Within ML-r2SCAN+rVV10, HgGa2S4 (I-4) is found to have a stiffness coefficient c11 of 65 GPa.
rhombohedral Hf2 Rh1 Ti3 (R-3m, no. 166) was studied in ML-r²SCAN, where its stiffness coefficient c11 equals 206 GPa.
tetragonal In6 La1 Sn2 Sr3 Zn8 (I-4, no. 82) was studied in ML-r²SCAN, where its stiffness coefficient c11 equals 85 GPa.
Mg6IrBe (I4/mmm) was studied in ML-r²SCAN, where its stiffness coefficient c11 equals 97 GPa.
Within ML-r²SCAN, La3CoGa (C2/m) is found to have a stiffness coefficient c11 of 58 GPa.
Within ML-r²SCAN, hexagonal Ag1 Ca1 La1 (P6_3mc, no. 186) is found to have a stiffness coefficient c11 of 53 GPa.
Within ML-r²SCAN, monoclinic Fe9 Ir3 Mo4 Pd6 Pt2 (P2/c, no. 13) is found to have a stiffness coefficient c11 of 339 GPa.
Within ML-r²SCAN, monoclinic Ag1 F1 S3 Y2 (P2_1/m, no. 11) is found to have a stiffness coefficient c11 of 109 GPa.
Within ML-r²SCAN, tetragonal Fe4 K1 O8 (I4/m, no. 87) is found to have a stiffness coefficient c11 of 170 GPa.
monoclinic ordered Sr0.5Ca1.5Al5Zn5 (P2/m, no. 10) was studied in ML-r²SCAN, where its stiffness coefficient c11 equals 125 GPa.
Mg8AgCd2 (P4/mmm) was studied in ML-r²SCAN, where its stiffness coefficient c11 equals 72 GPa.
orthorhombic Mn3 Pt2 Zr3 (Cmmm, no. 65) was studied in ML-r²SCAN, where its stiffness coefficient c11 equals 183 GPa.
Within ML-r2SCAN+rVV10, hexagonal Be1 Ni2 Te2 (P6_3/mmc, no. 194) is found to have a stiffness coefficient c11 of 147 GPa.
Within ML-r²SCAN, SnGeSi2 (I-42d) is found to have a stiffness coefficient c11 of 127 GPa.
tetragonal Al12 Ca2 Ga3 Sr4 Ti6 Zn3 (P-4m2, no. 115) was studied in ML-r²SCAN, where its stiffness coefficient c11 equals 141 GPa.
Within ML-r²SCAN, hexagonal Ca1 Ga1 Si1 (P6_3/mmc, no. 194) is found to have a stiffness coefficient c11 of 162 GPa.